# ML estimates (not simulated directly)

With ML-DFT (r2SCAN), we obtain for AlGa9Sb2Ir6Rh3 (space group Cmmm) a density of states at the Fermi level of 0.283 per eV per atom.